Formula & Space group & System & Method & Remark & Result \\
\hline
intermetallic CrFeRh$_{14}$ & No. 123 & neutral Fe-site vacancy & ML-r2SCAN & - & change in net magnetic moment per vacancy 3.210 μB \\
Ag2HgGeS4 & Pc & F on S's site & ML-r2SCAN with HSE06 band edges & further charges may be stable & charge-state transition level (0/−) under the CBM 0.14 eV \\
AlAs0.9375P0.0625/AlP on GaAs(001) & - & - & ML-HSE06 + SOC & - & estimated band gap E$_g$ of AlAs$_{0.9375}$P$_{0.0625}$ 1.99 eV \\
lanthanum aluminum indium nitride La$_2$Al$_5$InN$_8$ & No. 1 & - & ML-r2SCAN & - & E-modulus 200 GPa \\